formula	space group	theory	predicted E<sub>g</sub>^dir [eV]
Li<sub>3</sub>Ta<sub>3</sub>O<sub>6</sub>(AlO<sub>3</sub>)<sub>2</sub>	P-62m, hexagonal	ML-r²SCAN	3.8
LaP2O6Cl	P21	ML-r2SCAN+rVV10	5.3
Fr<sub>3</sub>ScH<sub>12</sub>PtRh	C2/c, monoclinic	ML-HSE06	2.3
Fr2BaAs2	Ibam	ML-r2SCAN+rVV10	0.7
NaCu2AgSn3Br12	P21/c	ML-r²SCAN	1.8
CsCoPS<sub>3</sub>	P2<sub>1</sub>/c, monoclinic	ML-HSE06	3.0
Rb<sub>2</sub>Mg<sub>4</sub>CrCu<sub>2</sub>O<sub>9</sub>	Cc, monoclinic	ML-r2SCAN+U	1.3
PbSb<sub>3</sub>OSe<sub>3</sub>SF	C2/m, monoclinic	ML-HSE06+D3	1.2